Surrogate-model predictions

{"compound": "TiO2", "system": "mobile interstitial Cr carrying total charge +2, anatase", "method": "surrogate HSE06", "migration enthalpy [eV]": 1.12}